Machine-learning estimates, not calculations

alpha-quartz SiO2, As_Si–Hf_Si; surrogate HSE06 hybrid DFT; binding energy (positive if they attract) (between neutral defects): 0.35 eV
α-Al2O3 (space group No. 167), As_Al–Fe_i; ML-HSE06 hybrid DFT; binding energy (positive if they attract) (As_Al(-3) + Fe_i(0) → As_Al–Fe_i(-3)): 1.26 eV
4H-SiC (space group No. 186), Ga_Si–Zn_C; ML-estimated HSE06 hybrid DFT; binding energy (positive if they attract) (Ga_Si(-1) + Zn_C(-2) → Ga_Si–Zn_C(-3)): -1.46 eV
monoclinic ZrO2, B_Zr–In_Zr; ML-predicted HSE06 hybrid DFT; binding energy (positive if they attract) (Fermi level at the host's own trapped hole's level): 0.83 eV